Machine-learning estimates for known or invented materials (not first-principles results).

1. SrGa₂As (space group Amm2): ML-r2SCAN+rVV10 density of states at the Fermi energy 0.24 per eV per atom
2. NaSbH2Cl8 (space group C2/m): ML-r²SCAN r2SCAN gap without SOC 2.4 eV
3. YbVO4 (space group I41/amd): ML-r²SCAN spacing between the uppermost valence band and the next one of like spin 0.00 eV
4. Zr₃Al₆Ge (space group Cmmm): ML-r²SCAN E_coh per atom 4.8 eV atom⁻¹